All results below come from a machine-learned surrogate that estimates what the named method would give; none is a calculation or measurement. Some random noise has been added.

The value we adopt for the estimated HSE06 binding energy (neutral pair relative to its separate neutral parts, positive if bound) of Pt occupying one Ge site paired with a single B interstitial at nearest-neighbour distance in Ge (Fd-3m) is 2.4 eV.
The entry for Nb at an interstitial site attached to a single Zn4V defect in Si (Fd-3m) records the estimated HSE06 attachment energy (one extra neutral interstitial joining a neutral cluster, positive if bound) as 2.1 eV.
[estimated HSE06] The total binding energy for a vacancy decorated with two Te and one In on adjacent substitutional sites in Ge (Fd-3m) (remark: all defects neutral) is 5.8 eV.
With the estimated HSE06 functional, the sequential binding energy (energy with which the preformed neutral cluster holds one further neutral interstitial) for the defect in Si made by adding the F interstitial to the vacancy-dopant cluster BV works out to about 2.9 eV.
We consider the Pd interstitial and one Na atom in place of a host Si atom side by side in SiGe (F-43m), for which the estimated HSE06 pair binding strength (energy by which the neutral pair lies below its separate neutral constituents) is about 2.41 eV.
At the estimated HSE06 level, the interstitial detachment energy (cost of moving the added interstitial far from the cluster, all species neutral) for the complex formed when a single Zr interstitial joins the TeV cluster in Si is 3.2 eV.
Here the stepwise interstitial binding energy for the defect in germanium made by adding the F interstitial to a vacancy whose nearest neighbours include one N (remark: all defects neutral) is given by estimated HSE06 as 1.7 eV.
The binding energy (cost of moving the two defects far apart, all species neutral) for interstitial N adjacent to one Ta atom in place of a host Si atom in SiGe, ordered as zinc blende (the real alloy is random), according to estimated HSE06, is about 2.7 eV.
Within estimated HSE06, the overall cluster binding energy (all species neutral, positive when more stable than the fully separated parts) for a vacancy whose nearest neighbours include one Ge and three As in silicon comes to 5.2 eV.
We report the estimated HSE06 neutral-pair binding energy for one Pd atom in place of a host Ge atom adjacent to the Pt interstitial in SiGe as about 1.7 eV.
Checked the estimated HSE06 stepwise interstitial binding energy for a dopant-vacancy complex of composition Ga4V in germanium after capturing an extra Cr atom between lattice sites (remark: all defects neutral) and got 2.5 eV.
In estimated HSE06, the defect binding energy (pair and separate parts all uncharged, positive means bound) associated with the Cu-on-Ge substitution as a nearest neighbour of substitutional Cu on the Si site in SiGe, ordered as zinc blende (the real alloy is random) is 1.2 eV.
At the estimated HSE06 level, the pair binding energy for SiGe (F-43m) containing a single Ru interstitial and Y occupying one Si site as nearest neighbours (remark: all defects neutral) is about 1.7 eV.
Within estimated HSE06, the binding energy (cost of moving the two defects far apart, all species neutral) for the Cr interstitial adjacent to an interstitial Nb atom in silicon comes to about 0.8 eV.
Checked the estimated HSE06 defect-defect binding energy for Pt on the Si sublattice next to a single Ca atom replacing Si in SiGe, ordered as zinc blende (the real alloy is random) (remark: all defects neutral) and got 1.09 eV.
The estimated HSE06 prediction for the pair dissociation energy (energy needed to split the neutral pair into isolated neutral defects) of a pair of adjacent defects in Ge comprising substitutional Sr and a substitutional Li atom is 2.80 eV.
The estimated HSE06 incremental binding energy (separate cluster and interstitial minus the combined complex, all neutral) for the complex formed when the Pt interstitial joins a vacancy with three Zn on neighbouring lattice sites in Si is 2.8 eV.
